ML estimates for real and hypothetical materials

HfMnAl5 in P4/mmm
functional: ML-r2SCAN
K_0: 101 GPa

CrTe2 in C2/m, (01-1) surface plane
functional: ML-r2SCAN+rVV10
WF: 5.22 eV

gold containing dissolved zirconium at 750 kelvin
functional: ML-r2SCAN
free energy of grain boundary segregation: -0.18 eV

Cs2NaTl3Cl6 in C2/m
functional: ML-r2SCAN+rVV10
electron effective mass: 0.62 m_0

Ba2YbSbO6 in Fm-3m
functional: ML-r2SCAN
formation energy from the elements: -2.85 eV per atom

ScFe2Al5 in P4/mmm
functional: ML-r2SCAN
predicted VBM–CBM gap: 0.00 eV

Rb2Na2F5 in P63cm
functional: ML-HSE06
predicted VBM–CBM gap: 1.82 eV

BaPb(BO3)2 in R-3
functional: ML-r2SCAN+rVV10
m_h*: 3.23 m_0